Q: What does ML-HSE give for the (011̄2) surface plane of Bi₂TeS₂ (#160) (from the bulk band edges)?
A: The ionization potential is 5.53 eV.

Q: What does ML-r2SCAN+rVV10 with HSE06 band edges give for a SnSe₂(0001) [P3̄m1]/CuGaS₂(101) [I4̄2d] heterostructure?
A: The valence offset (film less substrate) is -0.42 eV.

Task: estimate the ML-r2SCAN and PBEsol+U result for La₃LuO₆ (#14).
Answer: electronic permittivity 4.61

Q: What does ML-r²SCAN give for the (010) surface plane of monoclinic dicopper tin trisulfide (from the bulk band edges)?
A: The ionization potential is 5.07 eV.

Q: What does ML-rev-vdW-DF2 give for KCaAl₁₆Sb₂₀ (#176)?
A: The predicted band gap is 0.00 eV.

Q: What does ML-GGA-PBEsol give for Sr₂LiCa₆AlGe₁₀ (#72)?
A: The bulk modulus is 48.8 GPa.

Q: What does ML-r2SCAN+rVV10 give for C₁₃H₉ClO₄ (#4)?
A: The electron effective mass is 7.8 m_e.

Q: What does ML-GGA-PBEsol give for the (0001) surface plane of Y₂V₃Ru (#166)?
A: The work function is 2.78 eV.

Q: What does ML-r2SCAN+U give for KNiGa₂(VO₄)₃·2H₂O (#15)?
A: The hole mass is 6.0 m_e.

Q: What does an ML model of a learned potential give for glassy La₁₄.₅Si₁₃.₈Ti₄.₇Al₃.₃O₆₃.₇?
A: The density is 4.35 g/cm³.

Task: estimate the ML-HSE06 with spin–orbit coupling result for the junction between In₀.₁₈₇₅Ga₀.₈₁₂₅As₀.₈₁₂₅Sb₀.₁₈₇₅ and Zn₀.₆₈₇₅Cd₀.₃₁₂₅Se₀.₅₆₂₅Te₀.₄₃₇₅, pseudomorphic on GaSb(001) (remark: this method failed a lab check).
Answer: electron barrier from the first layer into the second 0.65 eV

Task: estimate the ML-r2SCAN+rVV10 result for Fm-3m Rh(100) on Pm-3m BaSnO3(100), fit 3 (remark: this method failed a lab check).
Answer: work of separation 2.18 J/m²

Q: What does ML-r2SCAN+rVV10 give for CuCrHfS₄ (#1)?
A: The formation energy is -1.21 eV/atom.

Q: What does ML-HSE give for Tl₅C₃₆N₅ (#8)?
A: The predicted band gap is 0.00 eV.

Q: What does ML-r2SCAN+rVV10 give for glassy Al₁₆.₄Nb₁₁Hf₆.₈O₆₅.₈ (remark: a learned potential made the glass)?
A: The formation energy is -3.19 eV/atom.

Task: estimate the ML-r²SCAN result for glassy NiN (atomic ratio Ni:N = 55:45) (remark: a learned potential made the glass; the modulus is about 15% above a fully relaxed glass's).
Answer: Young's modulus 102 GPa

Q: What does ML-r2SCAN+rVV10 give for single-layer Sb₂Te₃ on a RhTe₂ electrode?
A: The unrelaxed work of separation is 0.35 J/m².

Q: What does ML-r²SCAN give for MgGa₂Sn₂ (#139)?
A: The plasma frequency is 7.29 eV.

Q: What does ML-r²SCAN give for PtSi₃ on an a-SiO₂ substrate (remark: a learned potential made the glass)?
A: The unrelaxed work of separation is 0.87 J/m².

Q: What does ML-r2SCAN+rVV10 give for Ba₂SrAc₄Mn₂S₁₂ (#14) (temperature: 300)?
A: The mean lattice thermal conductivity with one isotope of each element at 300 K by the Boltzmann equation in r2SCAN is 0.83 W/(m K).

Q: What does ML-r²SCAN give for Ca₆TcO₈ (#225)?
A: The mean lattice thermal conductivity with one isotope of each element at 300 K by the Boltzmann equation in r2SCAN is 9.7 W/(m K).

Q: What does ML-r²SCAN give for the (110) surface plane of HgTaO₃ (#12)?
A: The ionization potential is 7.08 eV.

Task: estimate the ML-GGA-PBEsol result for the (001) surface plane of Sc₆CuAu₂ (#69).
Answer: work function 3.78 eV

Q: What does ML-r2SCAN+rVV10 with HSE06 band edges give for fluorite-structured BaF₂(110) covered by V(110)?
A: The electron barrier is 2.16 eV.